1. R-3m KLaO2(0001) on R-3c AlF3(0001), fit 2: ML-r²SCAN+rVV10 shortest distance across 2.77 Å
2. Cs2TlInO4 in P2/m: ML-r²SCAN shifted to the HSE06 gap onset of direct absorption at 1 per μm 2.78 eV
3. Cd2ZnTe2S in Cmc21: ML-r²SCAN+rVV10 transverse sound speed 1.81 km/s
4. Fe4P2Pd in I4/mmm: ML-r2SCAN meta-GGA lead of parallel spins over the best other order -13 meV per magnetic atom
5. Mg5CdSe6 in C2/m: ML-r2SCAN meta-GGA elastic constant (C33) 129 GPa
6. Bi2MgAuO6 in R3: ML-r²SCAN+U and HSE06 electronic polarisability 20.8 Å³ per formula unit
7. neodymium platinum silicide (NdPt₄Si₁₂) in Cmmm, No. 65: ML-r2SCAN meta-GGA absorption of a small sphere in water (700 to 1350 nm) 6.20 μm²/μm³
8. intermetallic Ba₂CuAg₇Rh₂ in Pm, No. 6: ML-r2SCAN meta-GGA cohesive energy with spin-orbit coupling 3.31 eV/atom
9. Na₂CdSiSe₄ in I4̄2m, No. 121: ML-r²SCAN+rVV10 and r²SCAN electron polaron binding 30 meV
10. Na₂ScAlSi₄O₁₂ in C2, No. 5: ML-r²SCAN shifted to the HSE06 gap direct absorption at 589 nm 0.0 per μm
11. potassium thallium bromide (K₅TlBr₆) in C2/m, No. 12: ML-r²SCAN shifted to the HSE06 gap+SOC refractive index at long wavelengths 1.71
12. yttrium iridium aluminum silicide (YIrAl₄Si₂) in P4/mmm, No. 123: ML-r2SCAN meta-GGA transverse sound speed 3.11 km/s